Estimates, from a fitted model

For each compound: ML-estimated bulk modulus [GPa]; ML-estimated volume per atom [Å³ per atom]
Nb0.5W0.5: 240 16.7
In2Te3O12 [#15]: 130 12.1
NaMnP0.4As0.6: 41 20
SrPt2Se3 [#62]: 58 24
Ga3Ru5: 240 13.8
Br2O3: 17 17.9
CaFe2ReO6: 170 11.1
LuMg2S4: 64 22
Ta5Co6: 250 13.7
CaRhSb: 90 22
SrCu6: 80 15.7
AgCr(SiO3)2: 140 11.0
PbAu3I11: 15 39
NbI3O: 18 32
MgMn: 58 17.4
Ba3SmRhO6: 110 16.3